Predictions of a model fitted to DFT for real and hypothetical materials

- GaAs/In0.1875Al0.8125As on In0.625Al0.375P(110): ML-HSE06 with spin–orbit coupling (remark: this method failed a lab check) VBO (GaAs relative to In₀.₁₈₇₅Al₀.₈₁₂₅As) 0.47 eV